Machine-learning estimates, not calculations

With ML-estimated HSE06, we obtain for a complex of Au substituting for Si and Pt at a Si site in diamond cubic Si [Fd-3m] (remark: shallow levels aren't counted) a transition level for 0/-1 relative to the VBM of 0.57 eV.

With ML-estimated r2SCAN, we obtain for the -1 state of the Br interstitial in rutile GeO2 a migration enthalpy of 0.52 eV.

With estimated HSE06, we obtain for a C atom occupying a P site next to interstitial F in cubic InP [F-43m] (remark: shallow levels aren't counted) a ε(0/-2) measured down from the conduction band edge of 0.36 eV.

With estimated HSE06, we obtain for a Na atom at an interstitial site beside Al on the Hf site in ferroelectric orthorhombic HfO2 a Fermi-level-dependent binding energy at mid-gap of 0.9 eV.

Calculations on the W_Ga–V_Ga complex [-2] in zinc-blende GaSb with ML-r2SCAN yield an energy barrier for diffusion (excluding formation) of 2 eV.

Calculations on a vacancy of O next to a vacancy of O in monoclinic ZrO2 with surrogate HSE06 yield a binding energy at E_F = the host's own trapped hole's level of -0.45 eV.

With ML-estimated HSE06, we obtain for In on Zr's site next to W on Zr's site in HfZrO4 [Pc] (an ordered alloy) a binding energy, neutral complex from neutral partners of 3.1 eV.

With ML-predicted HSE06, we obtain for a complex of the Se_C substitutional defect and P at a site normally held by C at nearest-neighbour separation in 4H-SiC [P63mc] a fixed-charge binding energy (q = +3) of -0.9 eV.

Calculations on sulfur migration by the vacancy mechanism in YF3 [Pnma] (orthorhombic, on F's site, paired with a vacancy of F, charge 0) with estimated HSE06 yield a kinetic barrier to long-range diffusion of 1.03 eV.

With surrogate HSE06, we obtain for substitutional In on the Mg sublattice paired with interstitial F in periclase (MgO) a binding energy associated with In_Mg(+1) + F_i(+1) → In_Mg–F_i(+2) of -0.56 eV.

Calculations on interstitial Na in the first coordination shell of F substituting for O in α-quartz SiO2 with surrogate HSE06 yield a binding energy of the 0 complex of 1.71 eV.

With ML-estimated HSE06, we obtain for the nearest-neighbour configuration of substitutional Si on the Be site and an empty O lattice site in wurtzite BeO [P63mc] a binding energy (positive if they attract) (between neutral defects) of 2.44 eV.